At the ML-r2SCAN+rVV10 shifted to the HSE06 gap level, C9H10O2 in No. 4 shows an Abbe coefficient of 29.4.

At the ML-r2SCAN shifted to the HSE06 gap level, K2Sn3AsF17 in No. 15 shows an Abbe coefficient of 56.5.

At the ML-r2SCAN shifted to the HSE06 gap level, YB2O4F in P32 shows an Abbe coefficient of 79.

According to ML-r2SCAN+rVV10 shifted to the HSE06 gap, Si7H12O2 in P21 has an Abbe coefficient of 22.5.